Estimated by a model fitted to DFT

α-Al<sub>2</sub>O<sub>3</sub>, (Hf<sub>Al</sub> + Ba<sub>Al</sub>) complex / ML-estimated hybrid DFT (HSE06) / pairing energy (energy cost of separating the pair) for (Ba<sub>Al</sub>-Hf<sub>Al</sub>)<sup>2+</sup> from Ba<sub>Al</sub><sup>1+</sup> + Hf<sub>Al</sub><sup>1+</sup> 0.29 eV
HfO<sub>2</sub> (space group Pca2<sub>1</sub>), (Ni<sub>i</sub> + In<sub>Hf</sub>) complex / surrogate hybrid DFT (HSE06) / pairing energy (energy cost of separating the pair) for (In<sub>Hf</sub>-Ni<sub>i</sub>)<sup>1-</sup> from In<sub>Hf</sub><sup>1-</sup> + Ni<sub>i</sub><sup>0</sup> 0.32 eV
ordered Hf<sub>0.5</sub>Zr<sub>0.5</sub>O<sub>2</sub> (space group Pc), (Si<sub>Hf</sub> + Cu<sub>Hf</sub>) complex, long-range-ordered alloy / ML-estimated hybrid DFT (HSE06) / pairing energy (energy cost of separating the pair) for (Cu<sub>Hf</sub>-Si<sub>Hf</sub>)<sup>2+</sup> from Cu<sub>Hf</sub><sup>1+</sup> + Si<sub>Hf</sub><sup>1+</sup> 0.66 eV
3C-SiC (space group F-43m), Ge on C's site next to O on C's site / surrogate hybrid DFT (HSE06) / pairing energy (energy cost of separating the pair) for neutral defects 0.78 eV
beta-Ga2O3 (space group C2/m), Mg on Ga's site next to interstitial Mn / ML-hybrid DFT (HSE06) / pairing energy (energy cost of separating the pair) for (Mg<sub>Ga</sub>-Mn<sub>i</sub>)<sup>0</sup> from Mg<sub>Ga</sub><sup>1-</sup> + Mn<sub>i</sub><sup>1+</sup> 0.67 eV
2H-MoS<sub>2</sub>, (V<sub>S</sub> + Nb<sub>Mo</sub>) complex / ML-estimated hybrid DFT (HSE06) / pairing energy (energy cost of separating the pair) for Fermi energy at the valence band edge 0.06 eV
wurtzite AlN (space group P63mc), Mg on Al's site next to Sc on Al's site / ML-estimated hybrid DFT (HSE06) / pairing energy (energy cost of separating the pair) for Fermi energy at the conduction band edge 0 eV
Si-I, (Ni<sub>i</sub> + N<sub>i</sub>) complex / ML-estimated hybrid DFT (HSE06) / pairing energy (energy cost of separating the pair) for Fermi energy at the conduction band edge 0.86 eV
monoclinic O<sub>2</sub>Zr (space group P2<sub>1</sub>/c), (Lu<sub>Zr</sub> + C<sub>O</sub>) complex / estimated hybrid DFT (HSE06) / pairing energy (energy cost of separating the pair) for (C<sub>O</sub>-Lu<sub>Zr</sub>)<sup>5+</sup> from C<sub>O</sub><sup>6+</sup> + Lu<sub>Zr</sub><sup>1-</sup> 1.36 eV
bixbyite O<sub>3</sub>Sc<sub>2</sub>, (Mn<sub>i</sub> + H<sub>i</sub>) complex / ML-estimated hybrid DFT (HSE06) / pairing energy (energy cost of separating the pair) for (H<sub>i</sub>-Mn<sub>i</sub>)<sup>3+</sup> from H<sub>i</sub><sup>1+</sup> + Mn<sub>i</sub><sup>2+</sup> -0.35 eV
diamond-cubic Ge (space group Fd-3m), (Mn<sub>i</sub> + Sn<sub>Ge</sub>) complex / ML-estimated hybrid DFT (HSE06) / pairing energy (energy cost of separating the pair) for (Sn<sub>Ge</sub>-Mn<sub>i</sub>)<sup>2+</sup> from Sn<sub>Ge</sub><sup>0</sup> + Mn<sub>i</sub><sup>2+</sup> 0.07 eV
GaInO<sub>4</sub>Zn (space group P2/m), (La<sub>In</sub> + Ge<sub>In</sub>) complex, long-range-ordered alloy / estimated hybrid DFT (HSE06) / pairing energy (energy cost of separating the pair) for (Ge<sub>In</sub>-La<sub>In</sub>)<sup>1+</sup> from Ge<sub>In</sub><sup>1+</sup> + La<sub>In</sub><sup>0</sup> 0.16 eV